Machine-learning estimates, not calculations

crystal & space group & case & functional & remark & result \\
\hline
β-Ga2O3 & C2/m & complex of Li at a Ga site and a vacant Ga site & surrogate HSE06 & - & binding energy evaluated at mid-gap -0.05 eV \\
m-ZrO2 & - & Zr substituting for O immediately neighbouring substitutional Y on the Zr site & ML-HSE06 & shallow levels aren't counted & charge transition level (+3/+1) below the conduction band minimum 1.93 eV \\
wurtzite GaN & P63mc & nearest-neighbor pair of a W_Ga substitution and Mg in place of one Ga atom & ML-predicted HSE06 & shallow levels aren't counted & transition level above valence band (+2/+1) 1.64 eV \\
monoclinic HfO2 & P21/c & Na at a Hf site next to a F atom at an interstitial site & ML-HSE06 & - & defect-pair binding energy for Na_Hf(-1) + F_i(0) → Na_Hf–F_i(-1) 1.61 eV \\